| Formula | Space group | Functional | Predicted bandgap energy [eV] |
|---|---|---|---|
| LiMn$_{3}$O$_{6}$ | Cm, No. 8 | ML-r2SCAN | 0.87 |
| ordered YGa$_{0.5}$Al$_{0.5}$O$_{3}$ | P2$_{1}$/c, No. 14 | ML-r2SCANh | 6.65 |
| CdTi(AlO3)2 | R-3 | ML-r2SCAN | 3.62 |
| ThCo$_{4}$Ge$_{2}$ | P4$_{2}$/mnm, No. 136 | ML-r2SCAN | 0.00 |